Surrogate-model predictions

PtSb(10-10) (P63/mmc) grown on Rh(110) (Fm-3m) / ML-r2SCAN+rVV10 / work of separation 2.97 J/m²
Re(0001) on YVO4(110) (zircon structure) / ML-r2SCAN+rVV10 (remark: this method failed a lab check: a work of adhesion's change between two substrates) / work of separation 1.14 J/m²
Hf3Si2(100) (P4/mbm) grown on HfRu(110) (Pm-3m) / ML-r2SCAN+rVV10 / work of separation 3.72 J/m²
Ru2Si(001) (Pnma) grown on CoGe2(201) (Cmce) / ML-r2SCAN+rVV10 / work of separation 3.36 J/m²
LiYF4(112)/CuAu(101) interface / ML-r2SCAN+rVV10 (remark: this method failed a lab check: a work of adhesion's change between two substrates) / work of separation 0.44 J/m²
ZrAl3(001) (I4/mmm) grown on BaCu2Se2(001) (Pnma) / ML-r2SCAN+rVV10 (remark: this method failed a lab check: work of separation) / work of separation 2.06 J/m²
ZrMo2(110) (Fd-3m) grown on LaN(100) (Fm-3m) / ML-r2SCAN+rVV10 (remark: this method failed a lab check: work of separation) / work of separation 2.57 J/m²
P63/mmc Mg(10-10) on Imma BaAg2(011) / ML-r2SCAN+rVV10 / work of separation 1.14 J/m²
CoPt(100) (P4/mmm) grown on SrCN2(11-20) (R-3m) / ML-r2SCAN+rVV10 (remark: this method failed a lab check: work of separation) / work of separation 1.02 J/m²
PbWO4(001)/CuZn(110) interface / ML-r2SCAN+rVV10 (remark: this method failed a lab check: a work of adhesion's change between two substrates) / work of separation 0.53 J/m²
Nb(110) (Im-3m) grown on OsP2(010) (Pnnm) / ML-r2SCAN+rVV10 (remark: this method failed a lab check: work of separation) / work of separation 4.15 J/m²
AgMg(110) on O-ended PtCoO2(01−11) (delafossite structure) / ML-r2SCAN+rVV10 (remark: this method has passed no lab check, and failed one on pairs that react) / work of separation 2.55 J/m²
PbWO4(001)/Ca(111) interface / ML-r2SCAN+rVV10 (remark: this method failed a lab check: a work of adhesion's change between two substrates) / work of separation 1.48 J/m²
BaPbO3(001) (Imma) grown on RbErS2(10-14) (R-3m) / ML-r2SCAN+rVV10 / work of separation 0.93 J/m²
Fm-3m Pd(111) on Pm-3n Nb3Te(111) / ML-r2SCAN+rVV10 / work of separation 4.51 J/m²
AlInAs2(112) (P-4m2) [zincblende (110)] grown on IrAs3(110) (Im-3) / ML-r2SCAN+rVV10 / work of separation 1.34 J/m²
Pd3Sn(100) (Pm-3m) grown on In4Se3(100) (Pnnm) / ML-r2SCAN+rVV10 (remark: this method failed a lab check: work of separation) / work of separation 2.22 J/m²
rock salt-structured TaN(001)/Al(001) interface / ML-r2SCAN+rVV10 (remark: this method has passed no lab check, and failed one on pairs that react) / work of separation 2.13 J/m²
BaNbO3(111) (Pm-3m) grown on Pd2Si(11-21) (P-62m) / ML-r2SCAN+rVV10 / work of separation 3.06 J/m²
Ni3Sn4(20-1) (C2/m) grown on RbSmO2(10-14) (R-3m) / ML-r2SCAN+rVV10 (remark: this method failed a lab check: work of separation) / work of separation 0.88 J/m²
ScAl3(100) (Pm-3m) grown on Hf(10-11) (P63/mmc) / ML-r2SCAN+rVV10 / work of separation 3.74 J/m²
Hf3Si2(110) (P4/mbm) grown on Co2Si(001) (Pnma) / ML-r2SCAN+rVV10 / work of separation 4.86 J/m²
Pd3Sn(100) (Pm-3m) grown on NdHg(100) (Pm-3m) / ML-r2SCAN+rVV10 / work of separation 3.95 J/m²
Y3Ge5(011) (Fdd2) grown on MgAl2O4(100) (Fd-3m) / ML-r2SCAN+rVV10 (remark: this method failed a lab check: work of separation) / work of separation 1.97 J/m²
LiPd(10-11) (P-6m2) grown on TaAs2(20-1) (C2/m) / ML-r2SCAN+rVV10 / work of separation 2.28 J/m²
Mo3B2(110) (P4/mbm) grown on BaCeO3(001) (Pnma) / ML-r2SCAN+rVV10 (remark: this method failed a lab check: work of separation) / work of separation 2.61 J/m²
YPd3(111) (Pm-3m) grown on NiSb(10-10) (P63/mmc) / ML-r2SCAN+rVV10 / work of separation 2.24 J/m²
Ir(111) (Fm-3m) grown on ScSi(010) (Cmcm) / ML-r2SCAN+rVV10 / work of separation 4.03 J/m²
Fm-3m Pd(100) on Pnma TiB(001) / ML-r2SCAN+rVV10 / work of separation 4.89 J/m²
P63/mmc Ti2AlN(0001) on R-3c CaCO3(0001) / ML-r2SCAN+rVV10 (remark: this method failed a lab check: work of separation) / work of separation 2.29 J/m²
Fm-3m HfN(100) on Pnma Co2Si(100) / ML-r2SCAN+rVV10 / work of separation 4.37 J/m²
Er(10-10) (P63/mmc) grown on YbSi2(11-21) (P6/mmm) / ML-r2SCAN+rVV10 / work of separation 2.97 J/m²